{"formula": "amorphous Si32.8Ca6.3O39N21.9", "xc": "ML-r2SCAN with HSE06's shift", "remark": "a learned potential made the glass; this method failed a lab check", "index of refraction (n) for 633 nm light": 1.715}
{"formula": "amorphous Al35Y34Co31 oxide", "xc": "ML-r2SCAN with HSE06's shift", "remark": "a learned potential made the glass; this method failed a lab check", "index of refraction (n) for 633 nm light": 1.918}
{"formula": "amorphous B:H (22 at.% H, 2.391 g/cc)", "xc": "ML-r2SCAN with HSE06's shift", "remark": "a learned potential made the glass; this method failed a lab check", "index of refraction (n) for 633 nm light": 3.35}
{"formula": "amorphous Zr-C (29 at.% C, balance Zr, 2.414 g/cc)", "xc": "ML-r2SCAN with HSE06's shift", "remark": "a learned potential made the glass; this method failed a lab check", "index of refraction (n) for 633 nm light": 2.625}
{"formula": "amorphous niobium aluminum oxide (Nb0.69Al0.31O2.19)", "xc": "ML-r2SCAN with HSE06's shift", "remark": "a learned potential made the glass; this method failed a lab check", "index of refraction (n) for 633 nm light": 2.019}
{"formula": "amorphous Si87Fe13 oxynitride with 67% N", "xc": "ML-r2SCAN with HSE06's shift", "remark": "a learned potential made the glass; this method failed a lab check", "index of refraction (n) for 633 nm light": 1.934}
{"formula": "amorphous Cu52Ti48 oxide", "xc": "ML-r2SCAN with HSE06's shift", "remark": "a learned potential made the glass; this method failed a lab check", "index of refraction (n) for 633 nm light": 2.300}
{"formula": "amorphous Si53H47 at 2.170 g/cm³", "xc": "ML-r2SCAN with HSE06's shift", "remark": "a learned potential made the glass; this method failed a lab check", "index of refraction (n) for 633 nm light": 3.33}